Properties predicted by machine learning (not calculations).

IrSi(010)/Ti6O(0001) stack
functional: ML-r2SCAN+rVV10
Φ(IrSi) − Φ(Ti6O): 0.37 eV

Pt3Ge(101)/Ti3Al(0001) stack
functional: ML-r2SCAN+rVV10
Φ(Pt3Ge) − Φ(Ti3Al): 0.96 eV

Ru2Si(010)/MoSi2(110) stack
functional: ML-r2SCAN+rVV10
Φ(Ru2Si) − Φ(MoSi2): 0.71 eV

Ti3Ge(110)/Al(111) stack
functional: ML-r2SCAN+rVV10
Φ(Ti3Ge) − Φ(Al): -0.44 eV

P4/mmm NbIr(100) on Pm-3m ScPt3(100)
functional: ML-r2SCAN+rVV10
Φ(NbIr) − Φ(ScPt3): -0.86 eV

WSi2(001)/AuSn4(001) stack
functional: ML-r2SCAN+rVV10
Φ(WSi2) − Φ(AuSn4): 0.30 eV

Li(110)/W2B(101) stack, fit 2
functional: ML-r2SCAN+rVV10
Φ(Li) − Φ(W2B): -1.17 eV

LiPd(0001)/Ta(110) stack
functional: ML-r2SCAN+rVV10
Φ(LiPd) − Φ(Ta): 0.12 eV

R-3m Bi(0001) on P-31m Ta2N(10-10), fit 4
functional: ML-r2SCAN+rVV10
Φ(Bi) − Φ(Ta2N): -0.07 eV

Nb(110)/Ca(100) stack
functional: ML-r2SCAN+rVV10
Φ(Nb) − Φ(Ca): 1.87 eV

CrB(010)/NbB(010) stack, fit 4
functional: ML-r2SCAN+rVV10
Φ(CrB) − Φ(NbB): 0.34 eV

AlB2-type YSi2(11-20)/Pd7Se4(010) stack, fit 4
functional: ML-r2SCAN+rVV10
Φ(YSi2) − Φ(Pd7Se4): -1.06 eV